Task: estimate the ML-r²SCAN with HSE06 band edges result for Sc5Si3 on ZnO(10-10) (remark: this method failed a lab check).
Answer: electron barrier -0.25 eV

Task: estimate the ML-r²SCAN with HSE06 band edges result for the CoAl/diamond(001) contact (remark: this method failed a lab check).
Answer: electron barrier 4.28 eV

Task: estimate the ML-r²SCAN with HSE06 band edges result for the Mo₃S₄/β-Ga₂O₃(2̄01) contact (remark: this method failed a lab check).
Answer: electron barrier 0.64 eV

Q: What does ML-r²SCAN with HSE06 band edges give for TaIr on BAs(001) (remark: this method failed a lab check)?
A: The electron barrier is 1.25 eV.

Q: What does ML-r²SCAN with HSE06 band edges give for the TiSb₂/GaSb(110) contact (remark: this method failed a lab check)?
A: The electron barrier is 0.38 eV.

Q: What does ML-r²SCAN with HSE06 band edges give for the V₃Pt/AlN(101̄0) contact (remark: this method failed a lab check)?
A: The electron barrier is 2.63 eV.

Q: What does ML-r²SCAN with HSE06 band edges give for the ZrH/GaN(101̄0) contact (remark: this method failed a lab check)?
A: The electron barrier is 0.70 eV.

Q: What does ML-r²SCAN with HSE06 band edges give for RhSi on InAlAs2(001) (remark: this method failed a lab check)?
A: The electron barrier is 0.61 eV.

Q: What does ML-r²SCAN with HSE06 band edges give for the ReB₂/AlGaN₂(0001) contact (remark: this method failed a lab check)?
A: The electron barrier is 0.71 eV.

Task: estimate the ML-r²SCAN with HSE06 band edges result for the Hf₅Si₃/α-Ga₂O₃(0001) contact (remark: this method failed a lab check).
Answer: electron barrier 0.00 eV

Q: What does ML-r²SCAN with HSE06 band edges give for HfN on β-Ga2O3(100) (remark: this method failed a lab check)?
A: The electron barrier is 0.02 eV.

Q: What does ML-r²SCAN with HSE06 band edges give for the NbCrN/AlGaSb₂(110) contact (remark: this method failed a lab check)?
A: The electron barrier is 0.41 eV.

Task: estimate the ML-r²SCAN with HSE06 band edges result for the AuZn/Ge(001) contact (remark: this method failed a lab check).
Answer: electron barrier 0.68 eV

Task: estimate the ML-r²SCAN with HSE06 band edges result for TaPt2 on CdS(0001) (remark: this method failed a lab check).
Answer: electron barrier -0.01 eV

Task: estimate the ML-r²SCAN with HSE06 band edges result for the NbRh/BAs(110) contact (remark: this method failed a lab check).
Answer: electron barrier 1.45 eV

Task: estimate the ML-r²SCAN with HSE06 band edges result for the Ni₃Sb/CdTe(110) contact (remark: this method failed a lab check).
Answer: electron barrier 0.18 eV

Q: What does ML-r²SCAN with HSE06 band edges give for the IrGe/4H-SiC(0001) contact (remark: this method failed a lab check)?
A: The electron barrier is 1.77 eV.

Task: estimate the ML-r²SCAN with HSE06 band edges result for NiSi2 on O-terminated diamond(001) (remark: this method failed a lab check).
Answer: electron barrier 3.10 eV

Q: What does ML-r²SCAN with HSE06 band edges give for the WC/c-BN(110) contact (remark: this method failed a lab check)?
A: The electron barrier is 3.19 eV.

Task: estimate the ML-r²SCAN with HSE06 band edges result for the Pd₂Ga/Si(001) contact (remark: this method failed a lab check).
Answer: electron barrier 0.61 eV

Task: estimate the ML-r²SCAN with HSE06 band edges result for ZrCr2 on Si(110) (remark: this method failed a lab check).
Answer: electron barrier 0.37 eV

Task: estimate the ML-r²SCAN with HSE06 band edges result for the ErAs/AlSb(001) contact (remark: this method failed a lab check; 4f levels left out).
Answer: electron barrier 1.05 eV

Q: What does ML-r²SCAN with HSE06 band edges give for the Pd₂Ge/Ge(110) contact (remark: this method failed a lab check)?
A: The electron barrier is 0.60 eV.

Q: What does ML-r²SCAN with HSE06 band edges give for the ZrGa/AlSb(110) contact (remark: this method failed a lab check)?
A: The electron barrier is 0.83 eV.

Q: What does ML-r²SCAN with HSE06 band edges give for the CoAl/SiGe(001) contact (remark: this method failed a lab check)?
A: The electron barrier is 0.64 eV.

Q: What does ML-r²SCAN with HSE06 band edges give for LaC2 on InP(001) (remark: this method failed a lab check)?
A: The electron barrier is 0.03 eV.

Q: What does ML-r²SCAN with HSE06 band edges give for the Hf₃Ge₂/c-BN(110) contact (remark: this method failed a lab check)?
A: The electron barrier is 3.08 eV.

Q: What does ML-r²SCAN with HSE06 band edges give for the Re/β-Ga₂O₃(010) contact (remark: this method failed a lab check)?
A: The electron barrier is 0.57 eV.

Task: estimate the ML-r²SCAN with HSE06 band edges result for ErGa3 on β-Ga2O3(-201) (remark: this method failed a lab check; 4f levels left out).
Answer: electron barrier -0.23 eV

Task: estimate the ML-r²SCAN with HSE06 band edges result for the CaPb₃/Si(110) contact (remark: this method failed a lab check).
Answer: electron barrier 0.64 eV

Q: What does ML-r²SCAN with HSE06 band edges give for the Mo₃P/SiGe(001) contact (remark: this method failed a lab check)?
A: The electron barrier is 0.70 eV.

Task: estimate the ML-r²SCAN with HSE06 band edges result for the Pd₂Ga/c-BN(110) contact (remark: this method failed a lab check).
Answer: electron barrier 2.49 eV